# Output of a DFT surrogate for known or invented materials (not first-principles results)

| Compound | Method | Remark | Result |
|---|---|---|---|
| amorphous La–Te–S (16 at.% La, 17 at.% Te and 67 at.% S) | ML-r²SCAN+D3 | a learned potential made the glass | estimated band gap (tail states excluded) 1.42 eV |
| amorphous Mg₀.₅₅Al₀.₃₆Sc₀.₀₉Ox | ML-r2SCAN meta-GGA | a learned potential made the glass | estimated Eg including tail states 3.70 eV |
| amorphous Si–Se–S (14 at.% Si, 43 at.% Se and 43 at.% S) | ML-HSE06 hybrid DFT | a learned potential made the glass | estimated band gap (tail states excluded) 2.79 eV |
| amorphous Sb54Ta46 oxynitride with 12% N | ML-HSE06 hybrid DFT | a learned potential made the glass | estimated Eg including tail states 3.44 eV |